Surrogate-model predictions for known or invented materials.

ML-PBEsol+SOC gives WTi3 [Immm, #71] a bulk resistivity at room temperature of 63 uOhm cm.

ML-DFT (r2SCAN) gives Sc13Ca3Se2S15 [Cmmm, #65] a bulk resistivity at room temperature of 44.3 uOhm cm.

ML-DFT (r2SCAN) predicts that InNi2 [Cmcm, #63] has a bulk resistivity at room temperature of 12.3 uOhm cm.

ML-DFT (r2SCAN) predicts that VPt2Te4 [R-3m] has a bulk resistivity at room temperature of 83 uOhm cm.